formula, space group, theory, lowest bare plasma energy over all polarisations [eV]
YPd2GaSi, No. 129, ML-r²SCAN, 4.25